* TaFeSbGa [F-43m, cubic]: ML-r²SCAN F_vib(50 K) 29.3 meV/atom
* Ca5Ga6O14 [Cm, monoclinic]: ML-r²SCAN F_vib(50 K) 64.8 meV/atom
* AuGa3O6 [P4/mbm]: ML-r²SCAN F_vib(50 K) 69.8 meV/atom
* MgIr [Pm-3m, cubic]: ML-r²SCAN F_vib(50 K) 35.7 meV/atom
* Ca2InO2F [R-3m, rhombohedral]: ML-r²SCAN F_vib(50 K) 46.1 meV/atom
* ScMn2Ga4 [I4/mmm, tetragonal]: ML-r²SCAN F_vib(50 K) 30.7 meV/atom
* Sr2ScVO6 [P21/c, monoclinic]: ML-r²SCAN F_vib(50 K) 58.5 meV/atom
* La4SiSbS2 [P2/m, monoclinic]: ML-r²SCAN F_vib(50 K) 25.8 meV/atom
* Al5Cd5Te3As5Se2 [P3m1]: ML-r2SCAN+rVV10 F_vib(50 K) 30.4 meV/atom
* ordered Mg0.25Zn0.75Te [P-43m, cubic]: ML-r2SCAN+rVV10 F_vib(50 K) 24.1 meV/atom
* V3Bi2O6 [P63/mcm]: ML-r²SCAN F_vib(50 K) 61.2 meV/atom
* LaMoO5 [P-1, triclinic]: ML-r²SCAN F_vib(50 K) 65.1 meV/atom
* BiOCl [Pmmn]: ML-r2SCAN+rVV10 F_vib(50 K) 38.7 meV/atom
* Mg2Sn3O8 [C2/m, monoclinic]: ML-r²SCAN F_vib(50 K) 70.5 meV/atom
* Cu2Cd2O5 [Fdd2]: ML-r²SCAN F_vib(50 K) 59.4 meV/atom
* YAg2O4 [I41/a, tetragonal]: ML-r²SCAN F_vib(50 K) 57.9 meV/atom
* MnW4Se10 [R3m, rhombohedral]: ML-r2SCAN+rVV10 F_vib(50 K) 34.0 meV/atom
* Ti8CN7 [Fm-3m, cubic]: ML-r²SCAN F_vib(50 K) 75.7 meV/atom
* Rb3MnF7 [P4/mbm, tetragonal]: ML-r2SCAN+U F_vib(50 K) 42.3 meV/atom
* Gd2GeO4Te [Pbcm, orthorhombic]: ML-r²SCAN F_vib(50 K) 54.1 meV/atom
* Sr2Ge3S8 [C2/m, monoclinic]: ML-r2SCAN+rVV10 F_vib(50 K) 37.7 meV/atom
* BaLa2(MoO6)(O2) [P-1, triclinic]: ML-r²SCAN F_vib(50 K) 58.3 meV/atom
* ordered Ca3Al0.5Ga0.5N3 [P212121, orthorhombic]: ML-r²SCAN F_vib(50 K) 59.8 meV/atom
* La12Mg2Ge11Rh6 [P2/c, monoclinic]: ML-r²SCAN F_vib(50 K) 22.2 meV/atom
* SrAlH5 [P-1, triclinic]: ML-r²SCAN F_vib(50 K) 149.0 meV/atom
* BaNAg [P-1, triclinic]: ML-r2SCAN+rVV10 F_vib(50 K) 35.1 meV/atom
* BaMn(AsO4)2 [C2/m]: ML-r2SCAN+U F_vib(50 K) 74.4 meV/atom
* K3Sc2Cl9 [R-3c]: ML-r2SCAN+rVV10 F_vib(50 K) 27.2 meV/atom
* potassium tetratitanate (K2Ti4O9) [C2/m, monoclinic]: ML-r²SCAN F_vib(50 K) 67.1 meV/atom
* InAlGaF6 [P312, trigonal]: ML-r2SCAN+U F_vib(50 K) 51.7 meV/atom
* AgScTiS4 [P-1]: ML-r²SCAN F_vib(50 K) 37.5 meV/atom
* Ag3PdGaO4 [R3m, rhombohedral]: ML-r²SCAN F_vib(50 K) 48.8 meV/atom